These calculated values have been blurred a little, so none is exact.

As for hexagonal Pr (0001) on orthorhombic Ba3P4 (010) (remark: this method failed a lab check: a barrier's change between two metals on one substrate; 4f levels left out), the φBp with approximate r2SCAN+rVV10 with HSE06 band edges comes out at 0.9 eV.
The approximate HSE06 hybrid DFT functional places the metastable (2+/+) double donor level below the conduction band for Fe on Ga's site next to S on O's site in beta-Ga2O3 (C2/m) at about 2.2 eV.
Within the approximate r2SCAN meta-GGA approximation, the (-/2-) double acceptor level above the valence band for a W–O defect pair (W_Hf–O_i) in HfZrO4 (Pc, ordered alloy phase) takes the value about 3.35 eV.
Approximate r2SCAN meta-GGA solute–vacancy pair binding energy (negative = repulsive) for Al migration by the vacancy mechanism in Ta (Im-3m, bcc, on Ta's site, paired with a vacancy of Ta): about 0.31 eV.
Evaluating the CBM of AlAs relative to In0.5625Ga0.4375P for the InGaP (In content 56.25%)/AlAs interface on AlAs(001) with approximate HSE06 + SOC gives about 0.23 eV.
In the approximate r2SCAN+rVV10 with HSE06 band edges description of the tetragonal Nd2O2Te (101)/orthorhombic Pb3O4 (110) heterojunction (remark: 4f levels left out), the VBM of Nd2O2Te relative to Pb3O4 is about 1.09 eV.
When a Mg–Sc defect pair (Mg_Zr–Sc_Zr) in monoclinic ZrO2 is treated with approximate r2SCAN meta-GGA, the E(d = 4.56 Å) − E(nearest pair) for q = -3 (lowest found) is 0.05 eV.
The E_seg (relative to bulk Si0.5Ge0.5) obtained with approximate r2SCAN meta-GGA for the copper interstitial defect at the interface formed by Si0.5Ge0.5 on the (001) face of silicon (sheet concentration of 1.69×10¹⁴ atoms/cm²) (remark: another sort of site lies lower; the alloy is an ordered stand-in) is about -0.3 eV.
According to approximate r2SCAN meta-GGA, the E(d = 4.16 Å) − E(nearest pair) for q = 0 (lowest found) for a Ca–Cl defect pair (Ca_Al–Cl_O) in α-Al2O3 equals about 0.77 eV.
Result for interfacial Ge occupying Al or Ga lattice sites in the AlAs/GaAs(001) heterostructure (sheet concentration of 1.56×10¹⁴ atoms/cm²), approximate r2SCAN meta-GGA level, E_seg (relative to bulk GaAs): about 0.0 eV.
For the W_sep for cubic Laves phase PrPt2 (100) deposited on tetragonal BaMoO4 (001) (remark: this method failed a lab check: work of separation), the approximate r2SCAN+rVV10 value is about 1.38 J/m2.
As for a Ge–vacancy defect pair (Ge_Al–V_Al) in α-Al2O3 (remark: Ge_Al–v_Al can rearrange into a lower defect), the (-/2-) double acceptor level above the valence band with approximate HSE06 hybrid DFT comes out at about 1.60 eV.
What does approximate r2SCAN+rVV10 with HSE06 band edges give for the CBM of NaCl relative to Sr3Sn2O7 of Fm-3m NaCl(100) on Cmcm Sr3Sn2O7(100)? 1.61 eV.
The approximate r2SCAN meta-GGA functional places the E_seg (relative to bulk In0.5Al0.5As) for B in place of Al or In at the interface of In0.5Al0.5As on InP(001) (1.43×10¹⁴ per cm²) at about -0.22 eV.
When Ga in place of Ge or Si at the interface of Ge on Si(001) (1.69×10¹⁴ per cm²) is treated with approximate HSE06 hybrid DFT, the energy of the substitutional solute in the first atomic layer on the Ge side, relative to the primary interface site is about 0.13 eV.
Our approximate HSE06 hybrid DFT estimate of the barrier to migration along the (0 0 1) plane for diffusion of S-site N via S vacancies in WS2 (P63/mmc, bulk 2H, singly positive) is about 4.05 eV.
For the work of separation W_sep without relaxation of a Zn3Ti gate electrode on amorphous HfO2 (remark: a learned potential made the glass), approximate r2SCAN meta-GGA yields about 2.06 J/m2.
